{"formula": "face-centered cubic gold", "case": "dilute-limit Pt incorporation", "xc": "ML-r²SCAN", "solution enthalpy referenced to the pure solute element [eV]": 0.05}
{"formula": "Ga2O3–ZnO–SnO2 glass (48.1 mol% Ga2O3, 28.1 mol% ZnO, 23.7 mol% SnO2)", "xc": "ML-r²SCAN+rVV10", "remark": "a learned potential made the glass", "Young modulus [GPa]": 116}
{"formula": "AlCuO5Ta", "sg": "I212121", "xc": "ML-r²SCAN+U", "G-modulus [GPa]": 76}
{"formula": "B2BaGa2O7", "sg": "R32", "xc": "ML-HSE06", "estimated energy gap [eV]": 5.80}
{"formula": "Eu4MoW3Se12", "sg": "R3m", "xc": "ML-PBEsol", "bulk elastic modulus [GPa]": 51.6}
{"formula": "silicon(IV) selenide (010)", "sg": "P21/c", "xc": "ML-r²SCAN", "surface energy per unit area [J/m²]": 0.10}
{"formula": "Au3Bi5Na2", "sg": "Cmm2", "case": "vacancy-mediated Au self-diffusion, path: the easiest", "xc": "ML-r²SCAN on a learned potential's paths", "migration barrier Em [eV]": 0.62}
{"formula": "Cr3S12Sc2", "sg": "P321", "case": "interstitial S (S_i) diffusion, path: the easiest", "xc": "ML-HSE06 on a learned potential's paths", "migration barrier Em [eV]": 0.73}